ordered Ba0.5Ca1.5Si (No. 26) by ML-r2SCAN shifted to the HSE06 gap → static refractive index n(0) 3.7
InPbTe (P4/nmm) by ML-DFT (r2SCAN) → spectral width of the hyperbolic regime 0.09 eV